NiPSe3 (space group C2/m), (20-1) surface, from the bulk band edges by ML-r2SCAN+rVV10 => ionisation energy 5.64 eV
Nb(110)–Y$_2$SiO$_5$(001) interface by ML-r2SCAN+rVV10 with HSE06 band edges => barrier height Φ$_{Bn}$ 2.40 eV